Estimates from a network trained on simulations for known or invented materials.

β-AlIn0.25Ga0.75O3/β-In0.25Ga1.75O3 on β-Al0.25In0.25Ga1.5O3(010); an ML model of a dielectric-dependent hybrid + SOC (remark: this method failed a lab check); conduction-band offset (β-In0.25Ga1.75O3 minus β-AlIn0.25Ga0.75O3): -0.8 eV